Estimates from a network trained on simulations for possibly hypothetical materials (not calculations):

tetragonal Ni₅SnGa (space group P4/mmm, no. 123) by ML-DFT-r2SCAN → luminous transmittance of a 10 nm thick film 27.8 %
trigonal K₃P₅O₁₄ (space group P31m, no. 157) by ML-DFT-r2SCAN → vibrational free energy F_vib at T = 100 K 89.5 meV per atom